Approximate values from a learned model for materials that may not exist (not simulated directly):

Calculations on orthorhombic ZrCuIrO$_5$ [Cmmm, orthorhombic] with ML-r2SCAN yield a predicted energy gap of 0.00 eV.

With ML-r2SCAN+rVV10, we obtain for antiperovskite Mg$_3$PN a predicted energy gap of 2.24 eV.

Calculations on CdAlH5 [C2221] with ML-r2SCAN yield a predicted energy gap of 2.99 eV.

Calculations on Ba3Sc2ZrO9 [P-3m1] with ML-r2SCAN yield a predicted energy gap of 0.00 eV.